{"compound": "amorphous In28Ga28Sn27Al17 oxide", "method": "ML-r2SCAN+rVV10", "remark": "a learned potential made the glass", "Young's modulus of elasticity [GPa]": 123}
{"compound": "amorphous Ti28.9Ba3.1Zr2.4O65.6", "method": "ML-r2SCAN+rVV10", "remark": "a learned potential made the glass", "E_form [eV per atom]": -3.37}
{"compound": "monolayer BiOI/ZrSiTe interface", "method": "ML-r2SCAN+rVV10 with HSE06 band edges", "remark": "this method failed a lab check", "electron barrier height [eV]": 0.10}
{"compound": "Mg(10-10) (P63/mmc) with a KF(100) (Fm-3m) overlayer", "method": "ML-r2SCAN+rVV10", "remark": "this method failed a lab check", "ideal work of separation [J/m2]": 0.48}
{"compound": "Sb2S6O21", "space_group": "P-1", "system": "substitutional silicon impurity at the antimony site (Si(Sb))", "method": "ML-hybrid DFT (HSE06)", "remark": "further charges may be stable", "E(0/-) - E_VBM [eV]": 3.19}
{"compound": "Sr29La2O32", "space_group": "C2/m", "method": "ML-DFT (r2SCAN)", "high-frequency dielectric constant": 3.47}
{"compound": "Na23Nb8O32", "space_group": "P4mm", "method": "ML-DFT (r2SCAN)", "G [GPa]": 37.5}
{"compound": "AlSeBr", "space_group": "C2", "method": "ML-r2SCAN+D4", "heat of formation [eV per atom]": -1.09}
{"compound": "ScNbO4", "space_group": "Pnc2", "system": "substitutional nitrogen impurity at the oxygen site (N(O))", "method": "ML-hybrid DFT (HSE06)", "remark": "further charges may be stable", "E(+/0) - E_VBM [eV]": 1.79}
{"compound": "Ca10Lu2In3Ru5O30", "space_group": "P1", "method": "ML-r2SCAN0", "high-frequency dielectric constant": 4.96}
{"compound": "Au2Mo3S4", "space_group": "P1", "system": "neutral vacancy on the sulfur sublattice (V(S)), sulfur-rich environment", "method": "ML-r2SCANh", "energy of formation [eV]": 2.82}
{"compound": "CdBe4Se5", "space_group": "I-4", "system": "temperature: 300", "method": "ML-DFT (r2SCAN)", "isotopically pure average lattice thermal conductivity at 300 K (r2SCAN, BTE) [W/(m K)]": 13.7}
{"compound": "ZrRuSi in contact with AlN(0001)", "method": "ML-r2SCAN with HSE06 band edges", "remark": "this method failed a lab check", "electron barrier height [eV]": 2.68}
{"compound": "WC in contact with AlN(0001)", "method": "ML-r2SCAN with HSE06 band edges", "remark": "this method failed a lab check", "electron barrier height [eV]": 2.56}
{"compound": "FeC6O4Br2·3H2O", "space_group": "C2/c", "method": "ML-r2SCAN+U+rVV10", "effective hole mass [m₀]": 6.0}
{"compound": "F-43m ZnS(110) on Cmc21 Ag2GeS3(110)", "method": "ML-r2SCAN+rVV10 with HSE06 band edges", "valence band offset ΔE_v (positive if lower in Ag2GeS3) [eV]": -0.58}
{"compound": "RhIn on ZnO(10-10)", "method": "ML-r2SCAN with HSE06 band edges", "remark": "this method failed a lab check", "electron barrier height [eV]": 0.08}
{"compound": "amorphous Si75Ta15Al10 oxynitride with 20% N", "method": "ML-DFT (r2SCAN)", "remark": "a learned potential made the glass", "estimated energy gap including band tails [eV]": 2.75}
{"compound": "V4CAs3", "space_group": "P63/mmc", "method": "ML-DFT (r2SCAN)", "estimated energy band gap [eV]": 0.00}
{"compound": "amorphous As24Ge16Te60", "method": "ML-r2SCAN+rVV10", "remark": "a learned potential made the glass", "E_form [eV per atom]": 0.09}
{"compound": "ZnNi9O10(011) slab", "space_group": "P-1", "method": "ML-r2SCAN+U", "surface energy σ [J/m2]": 1.18}
{"compound": "amorphous SnY (atomic ratio Sn:Y = 74:26)", "method": "ML-r2SCAN+rVV10", "remark": "a learned potential made the glass", "E_form [eV per atom]": -0.31}
{"compound": "Mg2STe", "space_group": "P-1", "system": "at 300 K", "method": "ML-DFT (r2SCAN)", "κ_L (isotopically pure) [W/(m K)]": 2.68}
{"compound": "Bi2VO4", "space_group": "P2/m", "system": "(101) surface", "method": "ML-RPBE", "oxygen adsorption energy calculated with the RPBE functional [eV]": 0.24}